non-crystalline (B2O3)0.651(La2O3)0.183(BaO)0.165 was studied in ML-r²SCAN+rVV10 (remark: a learned potential made the glass), where its mass density (ρ) equals 3.76 g/cm³.